Surrogate-model predictions

Au(110)/LuPd(100) by estimated r²SCAN+rVV10 => W<sub>sep</sub> 3.87 J/m2
NbRuSb(100)/RuSe<sub>2</sub>(100) by estimated r²SCAN+rVV10 => W<sub>sep</sub> 2.27 J/m2
interface between Rh(111) and Mo-terminated rhombohedral MoB2-structured MoB<sub>2</sub>(0001) by estimated r²SCAN+rVV10 (remark: this method has passed no lab check, and failed one on pairs that react) => W<sub>sep</sub> 5.48 J/m2
R-3m NaTmS2(10-14) on P-4m2 Si3Ge(110) [diamond structure (100)] by estimated r²SCAN+rVV10 => W<sub>sep</sub> 1.12 J/m2
Mg(10-10)/LuPd(100) by estimated r²SCAN+rVV10 => W<sub>sep</sub> 2.27 J/m2
P4/nmm SrHCl(001) on P-3m1 Sm2O2S(0001) by estimated r²SCAN+rVV10 => W<sub>sep</sub> 0.34 J/m2
TbHg(110)/TlCl(110) by estimated r²SCAN+rVV10 (remark: this method failed a lab check: work of separation) => W<sub>sep</sub> 1.3 J/m2
TiSe<sub>2</sub>(0001)/Ti<sub>8</sub>C<sub>5</sub>(0001) by estimated r²SCAN+rVV10 => W<sub>sep</sub> 2.95 J/m2
cubic PbTiO<sub>3</sub>(110)/NdScO<sub>3</sub>(100) by estimated r²SCAN+rVV10 => W<sub>sep</sub> 2.79 J/m2
P63/mmc Ti2GaN(0001) on Pnma HfSi(210) by estimated r²SCAN+rVV10 => W<sub>sep</sub> 3.9 J/m2
interface between Ca(001) and ilmenite-structured ZnTiO<sub>3</sub>(0001) by estimated r²SCAN+rVV10 (remark: this method failed a lab check: a work of adhesion's change between two substrates) => W<sub>sep</sub> 2.13 J/m2
Cmmm BiTi8O7(010) on P4/nmm PbClF(001) by estimated r²SCAN+rVV10 (remark: this method failed a lab check: work of separation) => W<sub>sep</sub> 0.77 J/m2
C2/m CuAl(11-2) on P4/nmm BaHCl(101) by estimated r²SCAN+rVV10 (remark: this method failed a lab check: work of separation) => W<sub>sep</sub> 0.73 J/m2
HfN(100)/NbGa<sub>3</sub>(001) by estimated r²SCAN+rVV10 => W<sub>sep</sub> 2.32 J/m2
B<sub>6</sub>P(10-11)/MgPdF<sub>6</sub>(01-12) by estimated r²SCAN+rVV10 => W<sub>sep</sub> 2.87 J/m2
WC(10-11)/Cu(110) by estimated r²SCAN+rVV10 => W<sub>sep</sub> 3.42 J/m2